| Crystal | Functional | Remark | Energy of formation [eV atom⁻¹] |
|---|---|---|---|
| amorphous Ni62W23B15 | ML-r2SCAN | a learned potential made the glass | 0.04 |
| 80ZrO2–14.7SiO2–5.3In2O3 glass (mol%) | ML-r2SCAN+rVV10 | a learned potential made the glass | -3.40 |
| Ge11Te67Se22 glass | ML-r2SCAN+rVV10 | a learned potential made the glass | 0.05 |
| Si57B14Ta14Fe15 glass | ML-r2SCAN | a learned potential made the glass | 0.06 |
| Ni48Ti30Zr22 glass | ML-r2SCAN | a learned potential made the glass | -0.27 |
| Se26As9Te65 glass | ML-r2SCAN+rVV10 | a learned potential made the glass | 0.10 |
| 31.5Ta2O5–26B2O3–42.5TiO2 glass (mol%) | ML-r2SCAN+rVV10 | a learned potential made the glass | -2.93 |
| Ge24As34P42 glass | ML-r2SCAN+rVV10 | a learned potential made the glass | 0.04 |